MgBO₂F in P2₁/c, v_F×, F-rich growth conditions
functional: ML-r2SCAN
defect formation energy: 7.4 eV

tantalum tungsten boride (Ta₂WB₄) in Cmme
functional: ML-r2SCAN
predicted band gap: 0.0 eV

monolayer WSi2N4 on Cr(100)
functional: ML-r²SCAN+rVV10 with HSE06 band edges
remark: this method failed a lab check
electron barrier: 0.3 eV

KMgPO4 in P63
functional: ML-PBEsol
energy of formation: -2.6 eV/atom

La₆Ti₆AlVO₂₅ in P6₃/mmc
functional: ML-r2SCAN
shear modulus: 79 GPa

Fm-3m LiBr(110) on P63/mmc YCuO2(11-22), fit 2
functional: ML-r²SCAN+rVV10
remark: this method failed a lab check
work of separation: 0.9 J/m²

zincblende MgS, N_S
functional: ML-DD-RSH-CAM
remark: further charges may be stable
transition level above valence band (0/-1): 2.1 eV

RaLa2Sc2O7 in P42/mnm, K on Ra's site, in the growth that favours it most
functional: ML-r²SCAN with HSE06 band edges
remark: further charges may be stable
formation energy with Fermi level in mid gap: -0.8 eV

yttrium titanium carbide (Y₄Ti₄C₇) in I4/mmm
functional: ML-r2SCAN
energy of formation: -0.7 eV/atom

SiAs₂O₆F₂(011̄2) surface in P3̄, from the bulk band edges
functional: ML-r²SCAN+rVV10
ionization energy: 9.6 eV

Y₃GaO₆(110) covered by Nb₃Si(100)
functional: ML-r²SCAN+rVV10 with HSE06 band edges
remark: this method failed a lab check
electron barrier: 1.4 eV

Ca5Cu4S7 in P63/mmc, Li on Ca's site, in the growth that favours it most
functional: ML-r²SCAN with HSE06 band edges
remark: further charges may be stable
formation energy with Fermi level in mid gap: -0.4 eV